Estimated by a model fitted to DFT

Crystal; Method; Remark; Work of separation [J/m²]
Pnma Ni₂Si(101) grown on Pm-3m MgAu(100); estimated r2SCAN+rVV10; -; 2.7
Fm-3m Pt(100) on R-3m RbLaS2(10-14); estimated r2SCAN+rVV10; this method failed a lab check: work of separation; 1.61
Pm-3m YPt₃(100) grown on Pnma Ru₄Si₃(001); estimated r2SCAN+rVV10; -; 3.95
Pmn2₁ TaIrTe₄(001) grown on Pm-3m ScPt₃(100); estimated r2SCAN+rVV10; -; 1.6
I4/m Nb₅Te₄(100) grown on R-3m Sb₂Te₂Se(0001); estimated r2SCAN+rVV10; this method failed a lab check: work of separation; 0.19
Pcca BiGaO3(010) on Fm-3m Rb2S(111); estimated r2SCAN+rVV10; -; 0.84
Fm-3m Cu(110) grown on Pm-3m NiAl(110); estimated r2SCAN+rVV10; -; 3.12
P-43m Cu₃NbSe₄(110) grown on Pnma LaFeO₃(100); estimated r2SCAN+rVV10; -; 0.85
P6₃/mmc AlTi₄N₃(0001) grown on P6₃/mmc Ti₂InN(0001); estimated r2SCAN+rVV10; -; 5.16
Fd-3m ZnCr₂O₄(100) grown on Cmce BaSiN₂(010); estimated r2SCAN+rVV10; -; 1.09
P4/mbm Nb₃Si₂(111) grown on P4₂/mnm MoO₂(101); estimated r2SCAN+rVV10; -; 3.45
Cmcm ScSi(001) grown on Pm-3m KMgF₃(100); estimated r2SCAN+rVV10; this method failed a lab check: work of separation; 0.61
Fm-3m Fe₃Si(110) grown on Fm-3m HoS(100); estimated r2SCAN+rVV10; -; 2.06
Pbam Ru₅Si₃(010) grown on Pbcn CaNb₂O₆(100); estimated r2SCAN+rVV10; this method failed a lab check: work of separation; 0.78
Fm-3m KCl(100) grown on R-3m KErTe₂(10-11); estimated r2SCAN+rVV10; -; 0.23
P6₃mc MoN(10-11) grown on P3₁21 GeO₂(10-10); estimated r2SCAN+rVV10; this method failed a lab check: work of separation; 3.12
P6₃/mmc Ti₃Al(10-10) grown on Pnma SrZnO₂(001); estimated r2SCAN+rVV10; this method failed a lab check: work of separation; 3.4
P42/mmc PtS(100) on I4/mcm KN3(100); estimated r2SCAN+rVV10; -; 0.6
F-43m CdTe(110) grown on P-43m Cu₃NbS₄(110); estimated r2SCAN+rVV10; -; 0.61
Pm-3m Cu₃Au(110) grown on Fd-3m Ge(100); estimated r2SCAN+rVV10; this method failed a lab check: work of separation; 2.24
Pnnm PtGe2(110) on Pnma CaSnO3(010); estimated r2SCAN+rVV10; this method failed a lab check: work of separation; 1.18
Im-3m W(111) grown on R-3m RbLuS₂(10-11); estimated r2SCAN+rVV10; this method failed a lab check: work of separation; 0.98
Pm-3m TmIn₃(110) grown on Pbcn Mo₂C(111); estimated r2SCAN+rVV10; -; 3.16
Fm-3m La(100) grown on I4/mcm Mo₂B(211); estimated r2SCAN+rVV10; -; 3.16